Estimates for ideal, clean interfaces

* TiS₂(0001) deposited on WSe₂(0001): ML-estimated r²SCAN+rVV10 ideal work of separation 0.4 J/m2
* Ti₈C₅(011̄2) deposited on ZnCl₂(010): ML-estimated r²SCAN+rVV10 (remark: this method failed a lab check: work of separation) ideal work of separation 1.6 J/m2
* Mo₂B(001) deposited on LaCd(100): ML-estimated r²SCAN+rVV10 ideal work of separation 3.4 J/m2
* Sc₅Ge₃(101̄0) deposited on cubic CdS(110): ML-estimated r²SCAN+rVV10 (remark: this method failed a lab check: work of separation) ideal work of separation 2.2 J/m2
* P63/mmc Hf(0001) on Fm-3m LiF(100): ML-estimated r²SCAN+rVV10 (remark: this method failed a lab check: work of separation) ideal work of separation 0.6 J/m2
* cubic C(100) deposited on Cs₂SnCl₆(100): ML-estimated r²SCAN+rVV10 ideal work of separation 0.2 J/m2
* TaB₂(101̄1) deposited on Cd(101̄1): ML-estimated r²SCAN+rVV10 ideal work of separation 1.7 J/m2
* Pt₃Si(101̄) deposited on CuGaS₂(101): ML-estimated r²SCAN+rVV10 (remark: this method failed a lab check: work of separation) ideal work of separation 1.4 J/m2
* Pm-3n Nb3Sn(100) on Fm-3m KH(100): ML-estimated r²SCAN+rVV10 (remark: this method failed a lab check: work of separation) ideal work of separation 0.9 J/m2
* ε-GaSe(0001) deposited on Na₂PtO₂(010): ML-estimated r²SCAN+rVV10 ideal work of separation 0.5 J/m2
* CuPd(110) on TiAl-ended Ti3AlN(001) (antiperovskite structure): ML-estimated r²SCAN+rVV10 (remark: this method has passed no lab check, and failed one on pairs that react) ideal work of separation 3.8 J/m2
* TaO₂(110) deposited on YSe(100): ML-estimated r²SCAN+rVV10 ideal work of separation 1.4 J/m2